# Estimates from a network trained on simulations for real and hypothetical materials (not calculations)

K4BeZnGe2 [C2/m] by ML-r2SCAN -> energy separation ΔE to the next valence band 0.41 eV
CaInO(YO3) [Ccc2, #37] by ML-r2SCAN -> electron polaron binding energy 123 meV
CsHTeOF4 [P21, #4] by ML-r2SCAN -> Fröhlich α (holes) 21
SrSe2 [C2/c] by ML-GW (G0W0 from r2SCAN) -> estimated direct gap E_g^dir 1.8 eV
C6H8CdI2N2 [P21/m, #11] by ML-r2SCAN+rVV10 shifted to the HSE06 gap -> Abbe number 24
Rb2PtBr2Cl2 [Cmmm, #65] by ML-r2SCAN with spin–orbit coupling -> conduction-band spin splitting Δ_c 0 meV
BaH4P2O6 [P-1, #2] by ML-r2SCAN+rVV10 shifted to the HSE06 gap -> absorption threshold for vertical transitions at α = 10 μm⁻¹ 8.5 eV
Ta2MoFe [P4/mmm] by ML-r2SCAN -> reflectivity for light of wavelength 633 nm 58 %